ML-r2SCAN predicts that a film of Ir₃Mn on amorphous HfO₂ (remark: a learned potential made the glass) has a W_sep (unrelaxed) of 2.02 J/m2.
ML-r2SCAN predicts that crystalline RuMnN2 on amorphous HfO2 (remark: a learned potential made the glass) has a W_sep (unrelaxed) of 1.87 J/m2.
ML-r2SCAN gives a film of Mo₃Ti on amorphous HfO₂, with 7 O/nm² at the interface (remark: a learned potential made the glass) a W_sep (unrelaxed) of 3.22 J/m2.
ML-r2SCAN gives a film of Ta₃W on amorphous HfO₂, with 7 O/nm² at the interface (remark: a learned potential made the glass) a W_sep (unrelaxed) of 3.16 J/m2.